Surrogate-model predictions

polar orthorhombic HfO2, Na_i-O_i pair by ML-predicted HSE06 (remark: shallow levels aren't counted) => +1/-1 thermodynamic level (from VBM) 2.07 eV